Approximate values from a learned model for known or invented materials:

WGe2S6 (space group P-6m2) by ML-HSE → real part of the refractive index 2.66
Li2RbBO3 (space group Cmc21) by ML-r²SCAN → real part of the refractive index 1.593
SnBa2F8 (space group C2/m) by ML-HSE → real part of the refractive index 1.453
RbB3O5 (space group I41/amd) by ML-r²SCAN → real part of the refractive index 1.561
InCaGeH (space group P3m1) by ML-r²SCAN → real part of the refractive index 3.81
VCu2TlS4 (space group I222) by ML-HSE → real part of the refractive index 2.64
Al2GeSiAs2O12 (space group Cmm2) by ML-HSE → real part of the refractive index 1.89
Bi6MnS10 (space group R-3m) by ML-r2SCAN+rVV10 and PBEsol+U → real part of the refractive index 3.74
URb3O4 (space group I4/mmm) by ML-HSE → real part of the refractive index 1.78
C6H8BRbN4 (space group Cmc21) by ML-HSE → real part of the refractive index 1.589
WMo2Se6 (space group P-6m2) by ML-r2SCAN and r2SCAN+rVV10 → real part of the refractive index 3.49
TiAl4La4BaO15 (space group Cmmm) by ML-HSE → real part of the refractive index 2.07
CrMnP2Se6 (space group C2) by ML-HSE → real part of the refractive index 2.80
Cd2MgS3 (space group Imm2) by ML-r2SCAN, of the electrons alone, at long wavelengths → real part of the refractive index 2.19
OErAgS3 (space group Cmcm) by ML-HSE → real part of the refractive index 2.51
KGdC2O6 (space group P-1) by ML-r2SCAN and HSE06 → real part of the refractive index 1.636
SrCaAg2P2 (space group P-3m1) by ML-r²SCAN → real part of the refractive index 3.40
IrNa2F6 (space group P-3m1) by ML-HSE → real part of the refractive index 1.502
LuBiS4 (space group P2/c) by ML-HSE → real part of the refractive index 2.92
SnZrF6 (space group Fm-3m) by ML-HSE → real part of the refractive index 1.480
C6H8CuO4Cr2 (space group P21212) by ML-HSE → real part of the refractive index 1.79
ScK3F6 (space group P21/c) by ML-HSE → real part of the refractive index 1.388
CsRb3Ho4C8O24 (space group C2/c) by ML-r²SCAN → real part of the refractive index 1.647
Mg3TmN3 (space group R-3) by ML-r2SCAN and r2SCAN+rVV10 → real part of the refractive index 2.39
Sr11C2N10 (space group P42/mnm) by ML-HSE → real part of the refractive index 2.20
SrAsS3 (space group P21/c) by ML-r2SCAN and r2SCAN+rVV10 → real part of the refractive index 2.24
LiCdTiVO6 (space group Pc) by ML-HSE06, of the electrons alone, at long wavelengths → real part of the refractive index 2.21
ordered Ba0.5Ca0.5O2 (space group P-1) by ML-r2SCAN and HSE06 → real part of the refractive index 1.76
CdBaGeSe4 (space group Ama2) by ML-HSE → real part of the refractive index 2.33
In2FeLi3O6 (space group P-1) by ML-HSE06, on the structure from r2SCAN+U, of the electrons alone, at long wavelengths → real part of the refractive index 1.97
ScVPb3O8 (space group P1) by ML-r2SCAN, of the electrons alone, at long wavelengths → real part of the refractive index 2.42
EuOF (space group R-3m) by ML-r2SCAN and HSE06 → real part of the refractive index 1.83